# Predictions of a model fitted to DFT for real and hypothetical materials (not simulated directly)

When Li2CdSiSe3O in Cm is calculated with ML-r2SCAN+rVV10 and r2SCAN, the mean energy of the longitudinal polar phonons is 35.6 meV.
We ran ML-r2SCAN+U shifted to the HSE06 gap on Ce3(YS3)2Cl3 in P63/m and found that its optical absorption edge at 1 μm⁻¹ (direct transitions only) is 3.19 eV.